crystal; symmetry; method; bandwidth of hyperbolic dispersion [eV]
CeAgPt; P-62m; ML-DFT (r2SCAN); 0.000